Crystal & Space group & Case & Method & Remark & Result \\
\hline
cubic cobalt sulfoantimonide & P213 & point defect Ti_Co & an ML model of the study of a defect (r2SCAN, against HSE06's band edges) & further charges may be stable & defect's formation energy in mid-gap, under the growth that favours it 1.2 eV \\
SrRe2O8 & P-3m1 & Sr vacancy, in the growth that favours it most & ML-r2SCAN with HSE06 band edges & further charges may be stable & formation energy with Fermi level in mid gap 2.8 eV \\
K3NbSe4 & Pnma & As on Se's site, in the growth that favours it most & ML-r2SCAN+rVV10 with HSE06 band edges & further charges may be stable & formation energy with Fermi level in mid gap 1.1 eV \\
orthorhombic ZnInAlO4 & Cmcm & point defect In_Al, Δμ at the growth limit of lowest defect ΔH_f & ML-r2SCAN with HSE06 band edges & further charges may be stable & formation energy with Fermi level in mid gap 0.8 eV \\
monoclinic gold monosulfide & C2/m & point defect Li_i & an ML model of the study of a defect (r2SCAN+rVV10, against HSE06's band edges) & further charges may be stable & defect's formation energy in mid-gap, under the growth that favours it 0.7 eV \\
YTaO4 & C2/c & Mg on Y's site, in the growth that favours it most & ML-r2SCAN with HSE06 band edges & further charges may be stable & formation energy with Fermi level in mid gap 0.6 eV \\
InAlP2 & Cm & interstitial P, in the growth that favours it most & ML-r2SCAN with HSE06 band edges & further charges may be stable & formation energy with Fermi level in mid gap 2.9 eV \\
orthorhombic CZSiS & Pmn21 & point defect F_S, Δμ at the growth limit of lowest defect ΔH_f & ML-r2SCAN with HSE06 band edges & further charges may be stable & formation energy with Fermi level in mid gap 2.0 eV \\
orthorhombic LaPS & Pnma & point defect Br_S, Δμ at the growth limit of lowest defect ΔH_f & ML-r2SCAN with HSE06 band edges & further charges may be stable & formation energy with Fermi level in mid gap -0.3 eV \\
rhombohedral CdGa4Sb4Se & R3m & point defect In_Se, Δμ at the growth limit of lowest defect ΔH_f & ML-r2SCAN+rVV10 with HSE06 band edges & further charges may be stable & formation energy with Fermi level in mid gap 1.4 eV \\
Sr3Ge2As4 & C2/c & S on As's site, in the growth that favours it most & ML-r2SCAN+rVV10 with HSE06 band edges & further charges may be stable & formation energy with Fermi level in mid gap 0.8 eV \\
rhombohedral Sr3InRhO6 & R-3c & point defect Ni_In, Δμ at the growth limit of lowest defect ΔH_f & ML-r2SCAN with HSE06 band edges & further charges may be stable & formation energy with Fermi level in mid gap -0.1 eV \\
Ba4Ti2RuO10 & P1 & interstitial O & an ML model of the study of a defect (r2SCAN, against HSE06's band edges) & further charges may be stable & defect's formation energy in mid-gap, under the growth that favours it 1.4 eV \\
rhombohedral Mg4ZnSe5 & R3m & point defect Ge_Zn & an ML model of the study of a defect (r2SCAN+rVV10, against HSE06's band edges, with one trapped carrier's self-interaction removed) & further charges may be stable & defect's formation energy in mid-gap, under the growth that favours it 0.8 eV \\
triclinic scandium sesquisulfide & P-1 & point defect H_i, Δμ at the growth limit of lowest defect ΔH_f & ML-r2SCAN with HSE06 band edges & further charges may be stable & formation energy with Fermi level in mid gap 1.0 eV \\
orthorhombic trizirconium tetranitride & Pnma & point defect As_Zr & an ML model of the study of a defect (r2SCAN, against HSE06's band edges) & further charges may be stable & defect's formation energy in mid-gap, under the growth that favours it 3.1 eV \\